According to ML-RPBE, the (132) surface of Fe6Ni5Au [Cmmm] has a ΔE_OH* (RPBE) of -0.43 eV.
At the ML-r2SCAN level, Ta in Ru at 500 K shows a free energy of grain boundary segregation of -0.26 eV.
At the ML-r2SCAN level, AlGeSe3 [R-3, No. 148] shows an optical dielectric constant calculated with r2SCAN of 7.56.
According to ML-G0W0 with spin-orbit coupling, RbAsS6 [P2/m, No. 10] has a predicted band gap of 3.38 eV.
At the ML-r2SCAN level, Ti3Y on amorphous SiO2 (remark: a learned potential made the glass) shows a work of separation W_sep without relaxation of 3.26 J/m^2.
According to ML-r2SCANh, Bi2O2(SeO3) [Aem2, No. 39] has an electronic contribution to the dielectric constant of 4.52.
At the ML-r2SCAN with hybrid band edges level, a film of B2Hf2O7 on silicon (remark: a learned potential made the glass; this method failed a lab check) shows a conduction-edge offset (insulator relative to the semiconductor) of 1.95 eV.
According to ML-r2SCAN+U, Zn2MnF6 [P42/mnm] has a bulk modulus of 110 GPa.
According to ML-HSE06, NiSn2F6 [Pa-3] has a predicted band gap of 4.80 eV.
According to ML-r2SCAN, quasi-harmonic to first order, Gd3AlO6 [Cmc21, No. 36] has a mean linear thermal expansion coefficient at 300 K from r2SCAN of 8.5 ppm/°C.
According to ML-r2SCAN, HoPO [R3m, No. 160] (300 K) has a lattice thermal conductivity without isotope scattering of 12.1 W m⁻¹ K⁻¹.
At the ML-r2SCAN with HSE06 band edges level, the ScRh3/O-terminated diamond (001) interface (remark: this method failed a lab check) shows an electron Schottky barrier of 3.61 eV.
At the ML-r2SCAN+U level, Ac2MnSnO6 [P-1, No. 2] (300 K) shows a lattice thermal conductivity without isotope scattering of 2.66 W m⁻¹ K⁻¹.
According to ML-G0W0 with spin-orbit coupling, La3Si3SF20 [Pbcm, No. 57] has a predicted band gap of 6.20 eV.
According to ML-r2SCAN, a titanium substitutional on hafnium in HfO2 [P21/c, No. 14] (remark: further charges may be stable) has an E(−/0) - E_VBM of 3.71 eV.
According to ML-r2SCAN, amorphous B62Ba29Al9 oxide (remark: a learned potential made the glass) has a total dielectric constant (electronic + ionic) of 8.2.
According to ML-HSE06 + spin-orbit coupling, In0.1875Ga0.8125As0.6875Sb0.3125/In0.25Ga0.75As0.75Sb0.25 on InP(001) (remark: this method failed a lab check) has a conduction band offset of the second layer with respect to the first layer of -0.07 eV.
According to ML-r2SCAN+rVV10, amorphous (SiO2)0.652(BaO)0.243(B2O3)0.105 (remark: a learned potential made the glass) has a mass density (ρ) of 3.13 g/cm³.
At the ML-HSE06 level, Ag3BiS3 [R3c] shows a predicted band gap of 1.64 eV.
According to ML-r2SCAN+rVV10, Im-3m Li(110) on P-3m1 Ti2O(0001), fit 4 (remark: this method failed a lab check) has an interface separation energy of 2.19 J/m^2.
At the ML-r2SCAN level, an YRhRu(131) slab [Cmcm, No. 63] shows an E_ads of CO (r2SCAN) of -2.73 eV.
According to ML-r2SCAN with HSE06 band edges, Si on V's site in GaV3O9 [C2/c] (remark: further charges may be stable) has an E(−/0) - E_VBM of 1.58 eV.
According to an ML model of the study of a defect (r2SCAN, against HSE06's band edges, with one trapped carrier's self-interaction removed), Ir vacancy in LuIrO4 [Cmmm] (remark: further charges may be stable) has an E_f(defect) at EF = (EV + EC)/2 for the most favorable chemical potentials of 4.61 eV.
At the ML-HSE06 level, Ho3WO7 [C2221, No. 20] shows an electronic contribution to the dielectric constant of 4.32.
At the ML-r2SCAN+rVV10 with HSE06 band edges level, P-3m1 Ba3MgNb2O9(0001) on P4/nmm SrHBr(001) shows a valence band offset of the film with respect to the substrate of 2.09 eV.
According to ML-r2SCAN, Ca6As3Rh11W [P-3m1, No. 164] has a shear modulus μ of 53 GPa.
According to ML-r2SCAN+rVV10, a TiGe2O4(10-12) slab [P-3m1, No. 164] has an ionization potential (IP) of 5.56 eV.
At the ML-HSE06 + spin-orbit coupling level, ZnTe/Al0.3125Ga0.6875As0.875Sb0.125 on Zn0.6875Mg0.3125Se(001) (remark: this method failed a lab check) shows a valence band offset of the first layer with respect to the second layer of 0.21 eV.
At the ML-r2SCAN, quasi-harmonic to first order level, NiTiMoO6 [P21/c, No. 14] shows a mean linear thermal expansion coefficient at 300 K from r2SCAN of 8.1 ppm/°C.
According to ML-r2SCAN, quasi-harmonic to first order, ZrHf3N4 [R-3m, No. 166] has a mean linear thermal expansion coefficient at 300 K from r2SCAN of 6.8 ppm/°C.
According to ML-r2SCAN, a Sc4Zn2InGa(0001) slab [R-3m, No. 166] has an electron work function of 3.72 eV.
According to ML-r2SCAN+rVV10 with HSE06 band edges, a trigonal platinum diselenide (0001)/titanium dioxide (112) [I41/amd] stack (remark: this method failed a lab check) has an electron Schottky barrier of 0.34 eV.